Estimates for ideal, clean interfaces

- B2 HoRh(111) on face-centered cubic nickel(111): estimated r²SCAN+rVV10 interfacial work of separation 3.4 J/m²
- orthorhombic Pd2B(110) on monoclinic titanium trisulfide (10-1): estimated r²SCAN+rVV10 (remark: this method failed a lab check: work of separation) interfacial work of separation 1.1 J/m²
- Fm-3m Au(110) on R-3m RbErS2(0001): estimated r²SCAN+rVV10 (remark: this method failed a lab check: work of separation) interfacial work of separation 0.4 J/m²
- tetragonal AlInAs2(001) [zincblende (100)] on tetragonal strontium tungstate (001): estimated r²SCAN+rVV10 interfacial work of separation 0.4 J/m²
- tetragonal barium triselenide (100) on zinc-blende zinc telluride (111)B: estimated r²SCAN+rVV10 interfacial work of separation 0.6 J/m²
- tetragonal CoGa3(001) on AuCu3-type TmIn3(100): estimated r²SCAN+rVV10 interfacial work of separation 2.4 J/m²
- Pnma Sr3SiO(100) on Fm-3m NaCl(110): estimated r²SCAN+rVV10 interfacial work of separation 0.4 J/m²
- α-Al(100) on tetragonal Ga2AsP(100) [zincblende (110)]: estimated r²SCAN+rVV10 (remark: this method failed a lab check: work of separation) interfacial work of separation 1.3 J/m²
- tetragonal pentatungsten trisilicide (101) on hexagonal niobium gallium carbide (0001): estimated r²SCAN+rVV10 interfacial work of separation 5 J/m²
- cubic YPd3(100) on fcc cobalt(100): estimated r²SCAN+rVV10 interfacial work of separation 3.4 J/m²
- tetragonal ditantalum silicide (101) on hexagonal Pt2Si3(0001): estimated r²SCAN+rVV10 interfacial work of separation 3.6 J/m²
- α-Al(100) on enargite Cu3AsS4(110): estimated r²SCAN+rVV10 (remark: this method failed a lab check: work of separation) interfacial work of separation 1.4 J/m²